At the ML-r2SCAN level, zirconium monosulfide (P-62m, no. 189) shows an average linear thermal expansion coefficient at 300 K of 7.8 ×10⁻⁶ K⁻¹.
According to ML-r2SCAN, Mo3PdN (Pm-3m) has an average linear thermal expansion coefficient at 300 K of 6.9 ×10⁻⁶ K⁻¹.